ML estimates for possibly hypothetical materials.

The (011̄2) surface plane of Cu₂MgTe₂ [R3̄m, No. 166] was studied in ML-r2SCAN meta-GGA, where its surface energy equals 0.4 J m⁻².